YAgI4 (#148); ML-r2SCAN+D4; low-frequency dielectric constant: 7.5